Learned estimates of DFT results for materials that may not exist (not first-principles results):

With ML-DFT (r2SCAN), we obtain for Na2MgGeTe2Se2 (P-421m, No. 113) an optical dielectric constant calculated with r2SCAN of 5.9.
Calculations on Be5TeS4 (I-4m2, No. 119) with ML-DFT (r2SCAN) yield an optical dielectric constant calculated with r2SCAN of 5.4.
With ML-DFT (r2SCAN), we obtain for W17Mo3S38 (Imm2, No. 44) an optical dielectric constant calculated with r2SCAN of 11.
With ML-DFT (r2SCAN), we obtain for In5Sn5Si5AsP4 (Pmn21, No. 31) a high-frequency dielectric constant of 13.
Calculations on Ag2SnSeO2 (P21, No. 4) with ML-DFT (r2SCAN) yield a high-frequency dielectric constant of 7.0.
Calculations on SmY(BO3)2 (P2/c, No. 13) with ML-r2SCAN0 yield a high-frequency dielectric constant of 3.1.
Calculations on BaTi3O7 (I-4m2, No. 119) with ML-HSE06, on the structure from r2SCANh yield an electronic contribution to the relative permittivity at the HSE06 level of 4.6.
Calculations on NH4MgAs3S6 (P-1, No. 2) with ML-hybrid DFT (HSE06) yield a high-frequency dielectric constant of 4.8.
With ML-hybrid DFT (HSE06), we obtain for La9Dy3Ga4O24 (Pnma, No. 62) a high-frequency dielectric constant of 3.9.
With ML-hybrid DFT (HSE06), we obtain for AgMgI2O7 (C2, No. 5) a high-frequency dielectric constant of 4.0.
With ML-DFT (r2SCAN), we obtain for BiAlO3 (Pcca) a high-frequency dielectric constant of 4.3.
Calculations on SrTi2O5 (Cmcm, No. 63) with ML-HSE06, on the structure from r2SCAN yield an electronic contribution to the relative permittivity at the HSE06 level of 4.4.
Calculations on BaCu2O3 (Cmmm) with ML-r2SCAN and HSE06 yield a high-frequency dielectric constant of 4.8.
With ML-hybrid DFT (HSE06), we obtain for BeAs2 (C2/c, No. 15) a high-frequency dielectric constant of 11.
With ML-r2SCAN+U and HSE06, we obtain for Ba5Mo3O12F (Pmc21) a high-frequency dielectric constant of 3.9.
With ML-hybrid DFT (HSE06), we obtain for BaZnGeO4 (R-3, No. 148) a high-frequency dielectric constant of 3.0.
With ML-DFT (r2SCAN), we obtain for TlPO4 (Pnma, No. 62) a high-frequency dielectric constant of 3.7.
Calculations on BaY2S4 (Pnma, No. 62) with ML-r2SCAN and r2SCAN+rVV10 yield a high-frequency dielectric constant of 5.4.
With ML-hybrid DFT (HSE06), we obtain for K3Na3Bi2 (R-3m) a high-frequency dielectric constant of 7.9.
Calculations on NaScAs2S7 (C2, No. 5) with ML-r2SCAN+U and HSE06 yield a high-frequency dielectric constant of 5.0.
Calculations on V3H26C14SN2O4 (P-1) with ML-hybrid DFT (HSE06) yield a high-frequency dielectric constant of 2.9.
With ML-DFT (r2SCAN), we obtain for YAl2N3 (Pmn21) a high-frequency dielectric constant of 5.3.
With ML-r2SCAN and r2SCAN+rVV10, we obtain for CsRb2Ag3Bi2 (I-42d, No. 122) a high-frequency dielectric constant of 9.
With ML-DFT (r2SCAN), we obtain for Cu2MoO6 (P42/mnm, No. 136) a high-frequency dielectric constant of 17.
With ML-r2SCANh, we obtain for CsMg3TlS4 (Ibam, No. 72) a high-frequency dielectric constant of 4.2.
With ML-DFT (r2SCAN), we obtain for ZnWSiN4 (P1) an optical dielectric constant calculated with r2SCAN of 5.9.
With ML-r2SCAN+U and HSE06, we obtain for CaMgZr2O6 (C2/c, No. 15) a high-frequency dielectric constant of 3.4.
With ML-hybrid DFT (HSE06), we obtain for Li2ZnGeO4 (Pc, No. 7) a high-frequency dielectric constant of 2.9.
Calculations on K2AgTaTe4 (Fddd, No. 70) with ML-DFT (r2SCAN) yield an optical dielectric constant calculated with r2SCAN of 5.7.
With ML-hybrid DFT (HSE06), we obtain for VP2O4Cl7 (R-3, No. 148) a high-frequency dielectric constant of 3.0.
With ML-hybrid DFT (HSE06), we obtain for BaRaSr3PoPb2 (P-1) a high-frequency dielectric constant of 12.
With ML-r2SCAN and r2SCAN+rVV10, we obtain for Sr2BiGaS5 (Cmc21, No. 36) a high-frequency dielectric constant of 6.3.